# A fitted model's guesses for real and hypothetical materials (not calculations)

| formula | space group | functional | estimated Eg [eV] |
|---|---|---|---|
| Te14H19FO | No. 7 | ML-HSE06 | 1.07 |
| BaPb2(BO3)2 | No. 147 | ML-HSE06 | 4.27 |
| TlSrSeBr | No. 160 | ML-HSE06 | 3.14 |
| Zr3Nb12Bi2S18 | Pnma | ML-HSE06 | 0.07 |